Rough figures, taken from calculations and perturbed at random

formula & symmetry & case & method & remark & result \\
\hline
α-Al2O3 & - & Hf atom at an interstitial site with charge +4 & approximate r2SCAN & 1 of the search's elastic bands or relaxations gave no result, which could hide a lower path & rate-limiting migration barrier (in all three dimensions) 4.21 eV \\
diamond (C) & - & B_C-Si_C pair & approximate HSE06 & - & transition level above valence band (0/-1) 0.95 eV \\
wurtzite GaN & P63mc & nearest-neighbour pair of an extra Ga atom between lattice sites and In at a site normally held by Ga & approximate HSE06 & the host may rearrange around In_Ga–Ga_i(-1) & binding energy (Fermi level at the conduction band's bottom) 0.34 eV \\
crystalline InGaZnO4, with Ga and Zn ordered in rows & - & N_O-F_i pair & approximate HSE06 & N_O–F_i(+2) can rearrange into a lower defect; N_O–F_i(+1) can rearrange into a lower defect; the host may rearrange around N_O–F_i(+1); N_O–F_i can rearrange into a lower defect & +2/+1 charge-state transition energy above the VBM -0.12 eV \\
monoclinic HfO2 & - & La_Hf-H_i pair & approximate HSE06 & - & binding energy (Fermi level at mid-gap) 0.29 eV \\
garnet Y3Al5O12 & - & N(O) diffusing via V(O) in the -1 charge state & approximate r2SCAN & At the highest saddle the closed shell isn't the lowest electronic state & long-range migration barrier (along [1 -1 -1]) 3.78 eV \\
Si-I & - & Sn occupying one Si site with a single C interstitial as its nearest neighbour & approximate HSE06 & - & thermodynamic charge transition level (0/-1) from the valence band 1.06 eV \\
rutile GeO2 & - & substitutional N on the O sublattice next to a vacancy on the O site & approximate HSE06 & - & pair binding energy (N_O(-1) + v_O(0) → N_O–v_O(-1)) 0.38 eV \\
3C-SiC & - & P on Si's site next to a vacancy of C & approximate HSE06 & - & +3/+2 thermodynamic level below the CBM 1.72 eV \\
In0.5Ga0.5As, with In and Ga in alternate (001) planes (the real alloy is mostly random) & - & substitutional Zn on the Ga site immediately neighbouring one H atom in an interstitial position & approximate HSE06 & - & pair binding energy (Zn_Ga(-1) + H_i(+1) → Zn_Ga–H_i(0)) 0.36 eV \\
Rh & - & Co on Rh moving with a neighbouring V_Rh, fcc & approximate r2SCAN & - & migration barrier (in all three dimensions) 1.47 eV \\
cubic GaAs & - & Si_Ga substitutional defect with a single As vacancy as its nearest neighbour & approximate HSE06 & Si_Ga–v_As(-1) can rearrange into a lower defect; Si_Ga–v_As can rearrange into a lower defect & location of ε(0/-1) above the valence band edge 0.3 eV \\
HfZrO4 & Pc & Al on Hf's site next to Mg on Hf's site, an ordered alloy & approximate HSE06 & the host may rearrange around Al_Hf–Mg_Hf(0); the host may rearrange around Mg_Hf(0) & binding energy (positive if they attract) (Al_Hf(0) + Mg_Hf(0) → Al_Hf–Mg_Hf(0)) 1.49 eV \\
α-quartz SiO2 & - & interstitial H beside N substituting for O & approximate HSE06 & N_O–H_i(-2) is lower with its parts further apart & fixed-charge binding energy (q = -2) -0.36 eV \\
rutile SnO2 & - & Al at a Sn site paired with Zn replacing a Sn atom & approximate HSE06 & the host may rearrange around Al_Sn–Zn_Sn(-1) & equilibrium binding energy at mid-gap 0.34 eV \\
bixbyite Y2O3 & - & complex of aluminum on the yttrium site and a H_i interstitial & approximate HSE06 & - & transition level for +2/+1 relative to the VBM 1.7 eV \\
wurtzite AlN & P63mc & nearest-neighbor pair of an extra, interstitial N atom and an Y_Al substitution & approximate HSE06 & - & charge transition level (+2/+1) below the conduction band minimum 4.51 eV \\
zinc-blende AlAs & - & -2 state of diffusing C interstitials & approximate HSE06 & - & kinetic barrier to long-range diffusion (in all three dimensions) 1.05 eV \\
baddeleyite (ZrO2) & - & Ca on Zr's site next to Sc on Zr's site & approximate HSE06 & the host may rearrange around Ca_Zr–Sc_Zr(-1) & -1/-3 thermodynamic level (from VBM) 1.44 eV \\
zinc-blende CdTe & F-43m & Cl on Te's site next to interstitial H & approximate HSE06 & - & binding energy at E_F = the valence band's top -0.17 eV \\
Cu & Fm-3m & vacancy-assisted Ga on Cu sites (with V_Cu), fcc & approximate r2SCAN & - & migration barrier (in all three dimensions) 0.68 eV \\
MgO & Fm-3m & Al_Mg-V_Mg complex & approximate HSE06 & - & binding energy with pair and constituents neutral 6.11 eV \\
zincite (ZnO) & - & Mg on Zn's site next to Sn on Zn's site & approximate HSE06 & - & fixed-charge binding energy for Mg_Zn(0) + Sn_Zn(+1) → Mg_Zn–Sn_Zn(+1) 0.54 eV \\
rhombohedral LaAlO3 & - & La monovacancy with Mg at a site normally held by Al as its nearest neighbour & approximate HSE06 & - & thermodynamic charge transition level (-3/-4) from the valence band 1.12 eV \\
β-Ga2O3 & C2/m & In_Ga-H_i complex & approximate HSE06 & - & binding energy (positive if they attract) (In_Ga(0) + H_i(+1) → In_Ga–H_i(+1)) -0.29 eV \\
hafnon, HfSiO4 & - & Si on Hf's site next to Y on Hf's site & approximate HSE06 & - & CBM-referenced depth of ε(-1/-2) 2.55 eV \\
Ru & P63/mmc & interstitially diffusing O, hcp & approximate r2SCAN & - & rate-limiting migration barrier (along [0 0 1]) 1.23 eV \\
GaP & - & interstitial vanadium diffusion, +2 charge state, unpaired electrons: 3 & approximate DFT-r2SCAN & - & migration barrier for 3D percolation 1.92 eV \\
bulk 2H-WSe2 & - & first-neighbour pair formed by a single W vacancy and a single W vacancy & approximate HSE06 & the host may rearrange around v_W–v_W(-1) & 0/-1 level, VBM-referenced 0.47 eV \\
zinc-blende InP & F-43m & interstitial hydrogen beside nitrogen replacing a phosphorus atom & approximate HSE06 & - & binding energy (positive if they attract) (between neutral defects) 1.97 eV \\
zinc-blende ZnSe & - & V_Zn vacancy & approximate HSE06 & - & 0/-1 level below the conduction band minimum 1.81 eV \\
TiO2 & I41/amd & interstitial Cu diffusion, anatase, charge +2, unpaired electrons: 1 & approximate HSE06 & - & rate-limiting migration barrier (in all three dimensions) 0.4 eV \\